Machine-learning estimates, not calculations

ML-estimated r²SCAN+rVV10 gives an orthorhombic ZrSi(001)/orthorhombic V₂C(110) junction an interfacial work of separation of 3.71 J/m2.
ML-estimated r²SCAN+rVV10 predicts that an orthorhombic CuTe(001)/tetragonal Ca₄As₂O(001) junction (remark: this method failed a lab check: work of separation) has an interfacial work of separation of 0.47 J/m2.
ML-estimated r²SCAN+rVV10 gives Ca(001) in contact with ScN(001) (remark: this method failed its lab check) an interfacial work of separation of 0.98 J/m2.
ML-estimated r²SCAN+rVV10 gives Im-3m Li(110) on Fm-3m Mg2Ge(110) (remark: this method failed a lab check: work of separation) an interfacial work of separation of 1.24 J/m2.
ML-estimated r²SCAN+rVV10 predicts that a hexagonal MoC(112̄0)/cubic Ni(100) junction has an interfacial work of separation of 4.42 J/m2.
ML-estimated r²SCAN+rVV10 gives a hexagonal MgB₂(101̄0)/rhombohedral NaInSe₂(112̄0) junction (remark: this method failed a lab check: work of separation) an interfacial work of separation of 1.31 J/m2.
ML-estimated r²SCAN+rVV10 predicts that Cmcm ZrSi(010) on Fd-3m La2Hf2O7(110) (remark: this method failed a lab check: work of separation) has an interfacial work of separation of 0.95 J/m2.
ML-estimated r²SCAN+rVV10 predicts that a W(100) (Pm3̄n)/tetragonal TiAl(110) junction has an interfacial work of separation of 4.45 J/m2.